Surrogate-model predictions

ML-estimated HSE06 predicts that Si in interstitial configuration in the +2 charge state in zinc-blende ZnTe has a kinetic barrier to long-range diffusion of 0.77 eV.
ML-estimated r2SCAN gives C_int in the -2 charge state in Si2N2O (orthorhombic) a migration enthalpy of 2.18 eV.